Surrogate-model predictions

Crystal & Theory & Remark & Work of separation [J/m²] \\
\hline
Ca$_{2}$Sn (100) (Pnma) on BN (0001) (P6$_{3}$/mmc) & ML-estimated r2SCAN+rVV10 & - & 0.36 \\
HoMg (110) (Pm$\bar{3}$m) on LaRu$_{2}$ (110) (Fd$\bar{3}$m) & ML-estimated r2SCAN+rVV10 & - & 3.15 \\
I4/mcm W2B(101) on Pm-3m TbHg(100) & ML-estimated r2SCAN+rVV10 & - & 3.83 \\
Ni (111)/Ni$_{2}$Si (210) (Co2Si type) interface & ML-estimated r2SCAN+rVV10 & this method has passed no lab check, and failed one on pairs that react & 4.54 \\